formula  symmetry  functional  result
SrCo2BP  No. 107  ML-DFT (r2SCAN)  reflectance at a wavelength of 650 nm 47 %
Pd9CuSn2  No. 123  ML-DFT (r2SCAN)  elastic stiffness C66 64 GPa